Properties predicted by machine learning for possibly hypothetical materials (not calculations)

According to ML-HSE06+SOC, Si0.46875Ge0.53125/In0.0625Al0.9375As on GaAs(110) (remark: this method failed a lab check) has a conduction-band offset (In₀.₀₆₂₅Al₀.₉₃₇₅As minus Si₀.₄₆₈₇₅Ge₀.₅₃₁₂₅) of 0.2 eV.
According to ML-r2SCAN+rVV10, titanium indium oxide (Ti₃In₃O₇) (Pmmm, no. 47) has a shear modulus of 41 GPa.
According to ML-r2SCAN+rVV10 with HSE06 band edges, Fm-3m Al(110) on Pnma GeS(001), fit 3 (remark: this method failed a lab check) has a Schottky barrier height for electrons of 1.0 eV.
At the ML-r2SCAN+rVV10 level, a neutral Cu vacancy in CuSc2Ga2Sb2PSe2 (I-4m2) (Cu-rich) shows an energy of formation of 0.2 eV.
According to ML-r2SCAN+rVV10 with HSE06 band edges, monolayer HfS₂ supported on In(101) (remark: this method failed a lab check) has a Schottky barrier height for electrons of 0.2 eV.
At the ML-r2SCAN+rVV10 level, hafnium tin molybdenum sulfide (Hf₃Sn₃Mo₈S₂₈) (Cmcm, no. 63) shows a hole effective mass mh* of 1.7 m_e.
According to ML-r2SCAN+rVV10, Ta(110) on Ti-ended PbTiO3(100) (tetragonal perovskite structure) (remark: this method failed a lab check) has a W_sep of 2.6 J m⁻².
According to ML-HSE06 hybrid DFT, a Cl-on-Se substitution (ClSe) in bismuth diselenide (BiSe₂) (C2/m, no. 12) (remark: further charges may be stable) has a (+/0) defect level above the top of the valence band of 1.1 eV.